Estimates from a network trained on simulations for real and hypothetical materials (not calculations)

ML-r2SCAN run on Ta5Zn intermetallic (space group P4/mmm, No. 123) finished: Fermi velocity v_F (rms) = 4.46 ×10⁵ m/s